Predictions of a model fitted to DFT for materials that may not exist.

Within ML-r2SCAN+rVV10, Eu1 Na1 P1 S4 (#62) is found to have a predicted aV (lowest direct gap) of 1.1 eV.

Within ML-r2SCAN+rVV10, a film of Ce(001) on RhSi(110) (remark: this method failed a lab check) is found to have a wetting angle of 6 deg.

Within ML-r2SCAN shifted to the HSE06 gap, F6 Ge2 Li1 Rb1 (#15) is found to have a predicted onset–gap separation (E_onset − E_gap) of 0.10 eV.

Ga1 In1 S2 Te2 Zn1 (#5) was studied in ML-r2SCAN+rVV10, where its atomic volume equals 27 A^3/atom.

Ag1 O6 Se2 Zn1 (#12) was studied in ML-r2SCAN shifted to the HSE06 gap, where its optical absorption edge at 10 μm⁻¹ (direct transitions only) equals 2.1 eV.

As4 Hf1 O9 Ti1 (#9) was studied in ML-r2SCAN+U and HSE06, where its total integrated IR intensity equals 14423 km/mol.

Within ML-DFT (r2SCAN), a neutral vacancy on the silicon sublattice in Cd1 Se4 Si1 Zn1 (#82) (Si-rich limit) is found to have a ΔEf without atomic relaxation of 4.9 eV.

Within ML-DFT (r2SCAN), Ag5 B8 Ga2 Ir8 Zn1 (#2) is found to have a reflectance at 450 nm of 45 %.

Within ML-DFT (r2SCAN), Al8 Ir2 Ni2 Os3 V1 (#166) is found to have a DOS at EF of 0.25 per eV per atom.

Within ML-DFT (r2SCAN), Ga1 Ge2 La1 Zn1 (#119) is found to have a lowest unscreened intraband plasma energy over electric-field directions of 3.1 eV.

Within ML-DFT (r2SCAN), Ca2 Cd4 In1 Sn3 (#115) is found to have a reflectance at 633 nm of 55 %.

Ga1 Pt4 Sn1 Sr1 (#160) was studied in ML-DFT (r2SCAN), where its solar-weighted absorptance of an optically thick sample equals 40 %.

Ag4 Al3 Ga1 S4 Te4 (#7) was studied in ML-r2SCAN+rVV10 and r2SCAN, where its highest infrared intensity among the vibrational modes equals 753 km/mol.

Within ML-DFT (r2SCAN), HfPd2Cu (I4/mmm) is found to have a logarithmic derivative of the magnetic moment with respect to volume of 1.4.

Within ML-r2SCAN+U+rVV10, Tl2CaMnCl6 (R-3) is found to have a gap to the next-higher conduction band in the same spin channel of 0.2 eV.

Within ML-DFT (r2SCAN), MnAu9Ge2 (P4/mmm) is found to have a net spin moment of 0.00 μB per atom.

NaInP2O6 (Fdd2) (at 300 K) was studied in ML-DFT (r2SCAN), where its median group velocity of heat-carrying phonons equals 2.1 km s⁻¹.

Ge1 In1 Na1 (#129) was studied in ML-DFT (r2SCAN), where its ε2^inter(1.5 eV) equals 10.

Ag1 Ba1 In6 (#123) was studied in ML-DFT (r2SCAN), where its C13 equals 34 GPa.

Within ML-DFT (r2SCAN), I4 Li1 Y1 (#13) is found to have a predicted minimum direct band gap of 3.1 eV.

At3 F2 K2 Sb1 (#19) was studied in ML-r2SCAN shifted to the HSE06 gap, where its real part of the complex refractive index at 589 nm equals 2.3.

Within ML-r2SCAN+rVV10 with HSE06 band edges, the selenium self-interstitial in Mo1 S1 Se1 (#186) (in the growth regime where the defect forms most readily) (remark: further charges may be stable) is found to have a charge-state 0 formation energy (EF at the VB maximum) of 3.7 eV.

Cs1 O3 P1 (#14) was studied in ML-r2SCAN shifted to the HSE06 gap, where its optical absorption edge at 10 μm⁻¹ (direct transitions only) equals 8.6 eV.

C8H7O2RbY (#5) was studied in ML-r2SCAN+rVV10, where its ΔE to next CB equals 0.1 eV.